Estimated by a model fitted to DFT

According to ML-HSE06, an Al-on-Si substitution complexed with a native O interstitial in alpha-quartz silicon dioxide (#154) has a pairing energy (> 0 is attractive) for neutral defects of 1.67 eV.
At the ML-estimated HSE06 level, a Sb-on-Hf substitution complexed with a W-on-Si substitution in hafnium orthosilicate (HfSiO<sub>4</sub>) (#141) shows a pairing energy (> 0 is attractive) for Sb<sub>Hf</sub><sup>+</sup> + W<sub>Si</sub><sup>+</sup> ⇌ (Sb<sub>Hf</sub>–W<sub>Si</sub>)<sup>2+</sup> of -0.16 eV.